- Cu4Rb2S9Sc4 [P-1, No. 2]: ML-r²SCAN mean electron effective mass 1.11 m_e
- Cu3InSb2 [Cmcm, No. 63], interchange of one Sb atom and one Cu atom, charge: 0: ML-r²SCAN energy to exchange two nearby atoms 1.87 eV
- Mn2Mo [I4/mmm, No. 139]: ML-r²SCAN plasma frequency 3.44 eV
- MoO48Pb15Zr16 [P1, No. 1]: ML-HSE06 predicted band gap 1.75 eV